amorphous Ga36Sb9Te42S13 by ML-HSE06 (remark: a learned potential made the glass) -> estimated E_gap (excl. tail states) 1.82 eV
a-As25Ge11Sb20Te44 by ML-HSE06 (remark: a learned potential made the glass) -> estimated E_gap (excl. tail states) 1.31 eV
amorphous Si44S3Se53 by ML-r2SCAN+D3 (remark: a learned potential made the glass) -> estimated E_gap (excl. tail states) 2.09 eV
amorphous Si41Mg35Ta13Al11 oxide by ML-r²SCAN (remark: a learned potential made the glass) -> estimated electronic band gap taking tail states into account 4.15 eV
amorphous Al59Ta20Si21 oxide by ML-HSE06 (remark: a learned potential made the glass) -> estimated electronic band gap taking tail states into account 5.08 eV
amorphous 28.8Al2O3–48.5SiO2–22.7La2O3 (mol%) by ML-HSE06 (remark: a learned potential made the glass) -> estimated electronic band gap taking tail states into account 5.58 eV
a-Ga32As23Se45 by ML-r2SCAN+D3 (remark: a learned potential made the glass) -> estimated E_gap (excl. tail states) 1.82 eV
amorphous Si53Al24Ti23 oxynitride with 38% N by ML-r²SCAN (remark: a learned potential made the glass) -> estimated electronic band gap taking tail states into account 1.98 eV
a-Ge22Se78 by ML-HSE06 (remark: a learned potential made the glass) -> estimated E_gap (excl. tail states) 2.39 eV
amorphous Al73Te27 oxynitride with 9% N by ML-r²SCAN (remark: a learned potential made the glass) -> estimated electronic band gap taking tail states into account 2.74 eV
a-Sb37Te17Se46 by ML-r2SCAN+D3 (remark: a learned potential made the glass) -> estimated E_gap (excl. tail states) 1.24 eV
amorphous As16Si16Te68 by ML-r2SCAN+D3 (remark: a learned potential made the glass) -> estimated E_gap (excl. tail states) 1.11 eV
amorphous As42Sb7Te51 by ML-HSE06 (remark: a learned potential made the glass) -> estimated E_gap (excl. tail states) 1.31 eV
a-As33Ge4Ga6S57 by ML-r2SCAN+D3 (remark: a learned potential made the glass) -> estimated E_gap (excl. tail states) 1.95 eV
amorphous 73SiO2–14TiO2–13SrO (mol%) by ML-r²SCAN (remark: a learned potential made the glass) -> estimated electronic band gap taking tail states into account 3.33 eV
amorphous Ag71Al19Ta10 oxide by ML-r²SCAN (remark: a learned potential made the glass) -> estimated electronic band gap taking tail states into account 2.25 eV
amorphous Ge17As43Te26S14 by ML-HSE06 (remark: a learned potential made the glass) -> estimated E_gap (excl. tail states) 1.59 eV
amorphous 75SiO2–16.1Y2O3–6TiO2–3Ta2O5 (mol%) by ML-r²SCAN (remark: a learned potential made the glass) -> estimated electronic band gap taking tail states into account 3.66 eV
amorphous Ge30Sb15Te55 by ML-HSE06 (remark: a learned potential made the glass) -> estimated E_gap (excl. tail states) 1.20 eV
a-Ta0.77Si0.23O1.479N0.604 by ML-HSE06 (remark: a learned potential made the glass) -> estimated electronic band gap taking tail states into account 3.31 eV
a-Sb22Ge78 by ML-r2SCAN+D3 (remark: a learned potential made the glass) -> estimated E_gap (excl. tail states) 1.17 eV
a-Ge11As6S83 by ML-HSE06 (remark: a learned potential made the glass) -> estimated E_gap (excl. tail states) 3.14 eV
a-Si0.72Ti0.28O1.172N0.552 by ML-r²SCAN (remark: a learned potential made the glass) -> estimated electronic band gap taking tail states into account 1.97 eV
a-Sb16Ga12Se72 by ML-r2SCAN+D3 (remark: a learned potential made the glass) -> estimated E_gap (excl. tail states) 1.14 eV
a-Si0.48Mg0.37Ta0.15O1.461N0.162 by ML-r²SCAN (remark: a learned potential made the glass) -> estimated electronic band gap taking tail states into account 3.49 eV
a-Si34Ga13Se53 by ML-HSE06 (remark: a learned potential made the glass) -> estimated E_gap (excl. tail states) 2.44 eV
a-Si0.73Al0.27O1.288N0.385 by ML-HSE06 (remark: a learned potential made the glass) -> estimated electronic band gap taking tail states into account 4.89 eV
amorphous Si54Al46 oxynitride with 27% N by ML-HSE06 (remark: a learned potential made the glass) -> estimated electronic band gap taking tail states into account 4.57 eV
amorphous Al61Si30Sc9 oxide by ML-r²SCAN (remark: a learned potential made the glass) -> estimated electronic band gap taking tail states into account 4.34 eV
amorphous Si12Te9S79 by ML-r2SCAN+D3 (remark: a learned potential made the glass) -> estimated E_gap (excl. tail states) 2.00 eV
amorphous Sb23As24S30Se23 by ML-HSE06 (remark: a learned potential made the glass) -> estimated E_gap (excl. tail states) 2.12 eV
amorphous Sb67Al33 oxide by ML-r²SCAN (remark: a learned potential made the glass) -> estimated electronic band gap taking tail states into account 2.62 eV